ML estimates for materials that may not exist (not first-principles results).

formula & symmetry & theory & result \\
\hline
Li6BaBr8 & Fm-3m & ML-r2SCAN, quasi-harmonic to first order & average linear CTE at room temperature (r2SCAN) 37.8 ppm/K \\
FeYO$_3$ & #73 & ML-r2SCAN & average linear thermal expansivity at room temperature 7.4 ppm/K \\